Properties predicted by machine learning

bilayer KF(H2O)2 / ML-r²SCAN+rVV10 (remark: this method failed a lab check) / interlayer separation energy: 0.563 J m-2